Estimated by a model fitted to DFT

## B1 MgO, Re atom occupying a Mg site beside substitutional Br on the O sublattice
ML-HSE06 results
binding energy (positive if they attract) (between neutral defects): 1.84 eV

## fluorite CaF2, O(i)^+2
ML-estimated r2SCAN results
long-range migration barrier: 1.27 eV

## θ-Al2O3, Ta atom occupying an Al site paired with Ti in place of one Al atom
ML-HSE06 results
defect-pair binding energy for Ta_Al(0) + Ti_Al(0) → Ta_Al–Ti_Al(0): 0.66 eV

## ZnTe (space group F-43m), interstitially diffusing Al with charge +3, zinc-blende
ML-predicted r2SCAN results
hopping barrier for long-range diffusion: 1.19 eV